Estimates for ideal, clean interfaces

* P63/mmc AuSn(10-11) on Cc Cu2GeSe3(010): ML-estimated r2SCAN+rVV10 (remark: this method failed a lab check: work of separation) work per unit area to separate the interface into two free surfaces 0.96 J m-2
* cubic thorium mononitride (100) deposited on cubic TiRu(111): ML-estimated r2SCAN+rVV10 work per unit area to separate the interface into two free surfaces 3.28 J m-2
* I4/mcm V5Si3(101) on Fm-3m NaBr(110): ML-estimated r2SCAN+rVV10 (remark: this method failed a lab check: work of separation) work per unit area to separate the interface into two free surfaces 0.72 J m-2
* lanthanum(111)/C-terminated ζ-Fe2N-structured ditungsten carbide (110): ML-estimated r2SCAN+rVV10 (remark: this method has passed no lab check, and failed one on pairs that react) reversible work per unit area to separate the interface into two free surfaces 3.42 J m-2